Machine-learning estimates, not calculations

tetragonal dizirconium silicide (211)/tetragonal Zr$_2$Ni(211) interface | ML-predicted r²SCAN+rVV10 | interface separation energy 3.7 J m⁻²
tetragonal dihafnium silicide (001)/cubic vanadium nitride (100) interface | ML-predicted r²SCAN+rVV10 | interface separation energy 4 J m⁻²
tetragonal dizirconium silicide (101)/trigonal zirconium disulfide (0001) interface | ML-predicted r²SCAN+rVV10 (remark: this method failed a lab check: work of separation) | interface separation energy 1.6 J m⁻²
cubic platinum(100)/hexagonal molybdenum phosphide (0001) interface | ML-predicted r²SCAN+rVV10 | interface separation energy 5.9 J m⁻²
lead(111) coating on disilicon dinitride oxide (010) | ML-predicted r²SCAN+rVV10 (remark: this method failed its lab check) | work of interfacial separation per unit area 0.8 J m⁻²
Fm-3m BaS(100) on I-42d CuPN2(101) | ML-predicted r²SCAN+rVV10 | interface separation energy 1.8 J m⁻²
cubic Co$_2$FeAl(110)/cubic mercury polonide (110) interface | ML-predicted r²SCAN+rVV10 | interface separation energy 2 J m⁻²
F-43m GaN(110) on R-3m CdCN2(01-12) | ML-predicted r²SCAN+rVV10 | interface separation energy 0.9 J m⁻²
strontium(001) coating on dititanium nitride (101) | ML-predicted r²SCAN+rVV10 (remark: this method has passed no lab check, and failed one on pairs that react) | work of interfacial separation per unit area 1.4 J m⁻²
Fm-3m Co2FeSi(110) on Cmcm TiSi2(021) | ML-predicted r²SCAN+rVV10 | interface separation energy 3.6 J m⁻²
cubic LiGa(111)/cubic bismuth ruthenate (111) interface | ML-predicted r²SCAN+rVV10 | interface separation energy 1.9 J m⁻²
rhombohedral nickel(II) sulfide (10$\bar{1}$1)/orthorhombic phosphorus(010) interface | ML-predicted r²SCAN+rVV10 (remark: this method failed a lab check: work of separation) | interface separation energy 0.5 J m⁻²
zirconium(0001) coating on zirconium carbide (110) | ML-predicted r²SCAN+rVV10 (remark: this method has passed no lab check, and failed one on pairs that react) | work of interfacial separation per unit area 4.5 J m⁻²
cubic PdCu$_3$(100)/hexagonal LiPd(10$\bar{1}$1) interface | ML-predicted r²SCAN+rVV10 | interface separation energy 3 J m⁻²
cubic molybdenum(111)/tetragonal CoPt(100) interface | ML-predicted r²SCAN+rVV10 | interface separation energy 4.7 J m⁻²
P-3m1 PdTe2(0001) on Im-3m Mo(110) | ML-predicted r²SCAN+rVV10 | interface separation energy 2.6 J m⁻²
cubic lanthanum(100)/hexagonal magnesium(10$\bar{1}$1) interface | ML-predicted r²SCAN+rVV10 | interface separation energy 1.5 J m⁻²
cubic tantalum carbide (100)/orthorhombic SrSn(001) interface | ML-predicted r²SCAN+rVV10 | interface separation energy 1.1 J m⁻²
tetragonal ruthenium dioxide (100)/orthorhombic nickel monoboride (111) interface | ML-predicted r²SCAN+rVV10 | interface separation energy 2 J m⁻²
rhombohedral ScAlCO(01$\bar{1}$2)/tetragonal thorium silicate (110) interface | ML-predicted r²SCAN+rVV10 | interface separation energy 1 J m⁻²
P42/mnm MgF2(101) on Pnma BaI2(001) | ML-predicted r²SCAN+rVV10 | interface separation energy 0.4 J m⁻²
cubic silver(111)/rhombohedral bismuth(0001) interface | ML-predicted r²SCAN+rVV10 | interface separation energy 1 J m⁻²
rhombohedral HgIn(01$\bar{1}$2)/cubic copper(I) chloride (100) interface | ML-predicted r²SCAN+rVV10 (remark: this method failed a lab check: work of separation) | interface separation energy 0.8 J m⁻²
tetragonal barium orthoplumbate (110)/tetragonal cadmium germanium arsenide (101) interface | ML-predicted r²SCAN+rVV10 | interface separation energy 0.7 J m⁻²
V(110) on YSi(010) (CrB structure) | ML-predicted r²SCAN+rVV10 (remark: this method has passed no lab check, and failed one on pairs that react) | work of interfacial separation per unit area 2.6 J m⁻²
cubic Sc$_3$InN(110)/orthorhombic BaAg$_2$(011) interface | ML-predicted r²SCAN+rVV10 | interface separation energy 1.6 J m⁻²
cubic MgAu(100)/rhombohedral bismuth(01$\bar{1}$5) interface | ML-predicted r²SCAN+rVV10 | interface separation energy 1.2 J m⁻²
trigonal CaCd$_2$P$_2$(10$\bar{1}$1)/rhombohedral RbHoSe$_2$(10$\bar{1}$1) interface | ML-predicted r²SCAN+rVV10 | interface separation energy 0.6 J m⁻²
cubic strontium telluride (100)/cubic lanthanum nitride (100) interface | ML-predicted r²SCAN+rVV10 | interface separation energy 0.5 J m⁻²
hexagonal erbium(10$\bar{1}$1)/hexagonal tungsten carbide (10$\bar{1}$1) interface | ML-predicted r²SCAN+rVV10 | interface separation energy 3.8 J m⁻²
Fm-3m YP(100) on Pm-3m LiTl(110) | ML-predicted r²SCAN+rVV10 | interface separation energy 0.8 J m⁻²
cubic potassium zinc fluoride (110)/orthorhombic BaPdS$_2$(010) interface | ML-predicted r²SCAN+rVV10 | interface separation energy 0.7 J m⁻²